Estimates, from a fitted model

Each compound, then its ML-estimated energy gap [eV]
Cs1 La1 S3 is 2.72
As1.985Ni0.015S3 is 2.42
Cr1 Sb1 Te3 is 0.08
Ba2 Ga1 S5 Tb1 (Cmc2_1) is 3.01
Li0.1Zn0.9Pb1.1Al0.9N3 is 1.52
wurtz-stannite SiCdCu2Se4 is 1.94
Ba3 S16 Sb4 Y2 is 2.11
Al0.4Cr1.6FeO4 is 2.38
P0.41Hf0.59N0.5O1.5 is 4.41
Na0.09FeAs0.91O3 is 2.13
Pr2Se0.7O2.3 is 3.39
As1 O20 Sb12 is 3.31
Mg0.12Cd0.88Se is 2.01
Ba2 Cu2 Dy1 Se5 is 1.59
C2 Cl2 Mn1 O2 is 3.86
Cs1 Cu1 Se2 is 1.25